Surrogate-model predictions

1. I4/mmm Sr3Ti2O7 (001) covered by Pm-3m LaMg (110): ML-r2SCAN+rVV10 (remark: this method failed a lab check: work of separation) separation work 1.08 J/m²
2. P63/mmc Tc (10-10) covered by Pnma NiGe (101): ML-r2SCAN+rVV10 separation work 3.94 J/m²
3. Pbam Ti9Se2 (010) covered by Fddd TiSi2 (001): ML-r2SCAN+rVV10 separation work 2.6 J/m²
4. Fm-3m BaS (100) covered by P42/mnm MgSb2O6 (100): ML-r2SCAN+rVV10 separation work 0.91 J/m²
5. I-4 Cu2ZnSnS4 (100) covered by Pm-3m PbTiO3 (100): ML-r2SCAN+rVV10 separation work 0.46 J/m²
6. F-43m NbFeSb(110) on P-3m1 La2O2Se(01-11): ML-r2SCAN+rVV10 separation work 1.15 J/m²
7. P63/mmc LaSeF (10-12) covered by Pm-3m LaMg (100): ML-r2SCAN+rVV10 (remark: this method failed a lab check: work of separation) separation work 1.4 J/m²
8. Fm-3m Pd(100) on Pm-3n V3Sb(110): ML-r2SCAN+rVV10 separation work 5.35 J/m²